Properties predicted by machine learning for materials that may not exist:

We ran ML-r²SCAN on RbLiS (P4/nmm) (at 300 K) and found that its isotopically pure lattice thermal conductivity is 2.52 W/(m K).

We ran ML-r²SCAN on NdEr7Cd2S14 (I-4m2, tetragonal) (at a temperature of 300 K) and found that its isotopically pure lattice thermal conductivity is 2.76 W/(m K).

We ran ML-r2SCAN+rVV10 on KYCdSe3 (C2) and found that its mean lattice thermal conductivity with one isotope of each element at 300 K by the Boltzmann equation in r2SCAN is 1.23 W/(m K).

We ran ML-r2SCAN+rVV10 on Ca3Pb4S7 (R3) (temperature: 300) and found that its mean lattice thermal conductivity with one isotope of each element at 300 K by the Boltzmann equation in r2SCAN is 1.11 W/(m K).